- NiAlF5 [C2/m]: ML-r2SCAN+U shifted to the HSE06 gap double refraction at long wavelengths 0.0137
- CaSbS2Br [C2/m], (100) facet: ML-r2SCAN isotropic surface stress f (tensile positive) 0.17 N/m
- CeVTeO6 [C2], T = 300 K: ML-r2SCAN frequency ω at which the normalized cumulative κL reaches 90% 180 cm⁻¹
- Al2InF9 [P-3m1], (10-10) facet: ML-r2SCAN offset of occupied surface levels above the VB edge 2.08 eV
- MoAgCo2 [R-3m]: ML-r2SCAN ⟨ε2^inter⟩ (800–2500 nm) 48.1
- RhPtSrSi [R3m]: ML-r2SCAN+rVV10 imaginary part of the interband dielectric function at 1 eV 19.9
- Ni2KGeSb [I4mm]: ML-r2SCAN root-mean-square Fermi velocity 5.30 ×10⁵ m/s
- Ba7SiO13B3Br [P63mc]: ML-r2SCAN shifted to the HSE06 gap E_onset (direct absorption, α = 1/μm) 6.05 eV
- SnNb2O6 [R3]: ML-r2SCAN shifted to the HSE06 gap α_direct at λ = 589 nm 0.0 per μm
- La2Ir4SbGe3 [P1]: ML-r2SCAN energy of formation including the spin-orbit interaction -0.80 eV/atom
- Zr6SiBi [Amm2]: ML-r2SCAN elastic stiffness constant C66 70.2 GPa
- Au10YSr [Pmmm]: ML-r2SCAN imaginary part of the interband dielectric function at 5 eV 5.26